A (01-11)-oriented surface of Ru2PtBa6O12Cl2 (P-3m1, No. 164) was studied in ML-r²SCAN, where its mean of the two principal surface stresses (tension positive) equals 0.70 N/m.

Within ML-r²SCAN, the (100) surface of InFeO3 (Pnma) is found to have a mean of the two principal surface stresses (tension positive) of 1.63 N/m.

A (0001)-oriented surface of GaSiTe (R-3m, No. 166) was studied in ML-r2SCAN+rVV10, where its mean of the two principal surface stresses (tension positive) equals 0.02 N/m.

Within ML-r²SCAN, a (1 3 0)-oriented surface of NiMg6 (Cmcm, No. 63) is found to have a mean of the two principal surface stresses (tension positive) of 0.85 N/m.

The (111) surface of Ba3Al5Zn6Ag3Te18 (P1) was studied in ML-r2SCAN+rVV10, where its mean of the two principal surface stresses (tension positive) equals 0.27 N/m.

A (21-31)-oriented surface of Ga3Pd2Hf (P6/mmm, No. 191) was studied in ML-r²SCAN, where its mean of the two principal surface stresses (tension positive) equals 2.37 N/m.

Within ML-r²SCAN, the (001) surface of Ca3Sc2O6 (I4/mmm) is found to have a mean of the two principal surface stresses (tension positive) of 1.49 N/m.

Within ML-r2SCAN+U, the (001) surface of Mn(SO3)2 (P21/c) is found to have a mean of the two principal surface stresses (tension positive) of 0.13 N/m.

A (0 0 1)-oriented surface of TlGeAsO6 (P2/m, No. 10) was studied in ML-r2SCAN+rVV10, where its mean of the two principal surface stresses (tension positive) equals 0.60 N/m.

Within ML-r²SCAN, the (100) surface of Zr4NbZn3 (I4/mcm) is found to have a mean of the two principal surface stresses (tension positive) of 1.66 N/m.

A (1 1 1)-oriented surface of RaCa3O (Pm-3m, No. 221) was studied in ML-r²SCAN, where its mean of the two principal surface stresses (tension positive) equals -0.04 N/m.

Within ML-r²SCAN, a (1 0 0)-oriented surface of VTa2O6 (P4_2/mnm, No. 136) is found to have a mean of the two principal surface stresses (tension positive) of -0.15 N/m.

The (01-1) surface of MgIn6CuP4S4 (P-1) was studied in ML-r2SCAN+rVV10, where its mean of the two principal surface stresses (tension positive) equals 0.43 N/m.

A (1 1 0)-oriented surface of SnPtTi (F-43m, No. 216) was studied in ML-r²SCAN, where its mean of the two principal surface stresses (tension positive) equals 1.64 N/m.

Within ML-r²SCAN, a (1 1 0)-oriented surface of CaSrO2 (Pnma, No. 62) is found to have a mean of the two principal surface stresses (tension positive) of -0.17 N/m.

A (21-31)-oriented surface of HgMg4S5 (R3m, No. 160) was studied in ML-r2SCAN+rVV10, where its mean of the two principal surface stresses (tension positive) equals 0.15 N/m.